(112)-oriented orthorhombic Pd2Ag2Sn3 surface [Cmcm] / ML-RPBE / adsorption energy of O by RPBE 1.1 eV